Properties predicted by machine learning for materials that may not exist:

| crystal | space group | functional | Δn(589 nm) |
|---|---|---|---|
| triclinic ordered Rb$_{0.25}$Li$_{0.75}$Sr$_{0.5}$Ca$_{0.5}$Sb | #2 | ML-r2SCAN+rVV10 shifted to the HSE06 gap | 0.198 |
| monoclinic Mo$_{2}$OCl$_{8}$ | #12 | ML-r2SCAN+U+rVV10 shifted to the HSE06 gap | 1.08 |
| DySb2O4I | Ibam | ML-r2SCAN shifted to the HSE06 gap | 0.202 |
| orthorhombic Zn$_{2}$CaF$_{6}$ (zinc calcium fluoride) | #58 | ML-r2SCAN shifted to the HSE06 gap | 0.0148 |
| La4LuFe4Te2O10 | P-1 | ML-r2SCAN shifted to the HSE06 gap | 0.51 |
| orthorhombic CsEuY$_{2}$O$_{2}$F$_{6}$ | #62 | ML-r2SCAN shifted to the HSE06 gap | 0.040 |
| triclinic C$_{28}$H$_{32}$N$_{6}$ | #2 | ML-r2SCAN+rVV10 shifted to the HSE06 gap | 0.43 |
| monoclinic BaAgAlSe$_{3}$ (barium silver aluminum selenide) | #11 | ML-r2SCAN+rVV10 shifted to the HSE06 gap | 0.143 |
| monoclinic RbNpGeO$_{5}$ | #15 | ML-r2SCAN shifted to the HSE06 gap | 0.121 |
| tetragonal YPd$_{2}$F$_{11}$ (yttrium palladium fluoride) | #140 | ML-r2SCAN shifted to the HSE06 gap | 0.053 |
| NpOI | P4/nmm | ML-r2SCAN+rVV10 shifted to the HSE06 gap | 0.165 |
| triclinic TaZr$_{4}$O$_{9}$ (tantalum zirconium oxide) | #1 | an ML model of an independent-particle absorption spectrum (r2SCAN, shifted to HSE06's gap) | 0.73 |
| tetragonal MgV$_{2}$Ir$_{3}$Sb$_{3}$ (magnesium vanadium iridium antimonide) | #110 | ML-r2SCAN shifted to the HSE06 gap | 0.33 |
| orthorhombic Na$_{3}$MgSi$_{2}$BO$_{8}$ | #64 | ML-r2SCAN shifted to the HSE06 gap | 0.0051 |
| orthorhombic Ge$_{4}$BH$_{15}$C$_{2}$Cl$_{2}$ | #31 | ML-r2SCAN+rVV10 shifted to the HSE06 gap | 0.052 |
| tetragonal Sr$_{2}$CrF$_{6}$ (strontium chromium fluoride) | #136 | ML-r2SCAN+U shifted to the HSE06 gap | 0.0138 |